Estimates, from a fitted model

Columns: ML-estimated refractive index; ML-estimated high-frequency relative permittivity; ML-estimated fundamental band gap [electronvolts]
Tl2Cd2Mo3O12: 2.0 3.84 3.61
Na2FeH4ClO4: 1.6 2.70 2.94
LiBi3O5: 2.4 5.3 2.69
Ca2LuNbO6: 2.1 4.20 3.96
Cu0.4Pd0.6AsO5.5H4: 1.7 2.86 2.84
Rb3NaFeCl6: 1.6 2.61 3.19
RbPbF3: 1.6 2.65 4.65
KCr(SiO3)2: 1.7 2.98 3.53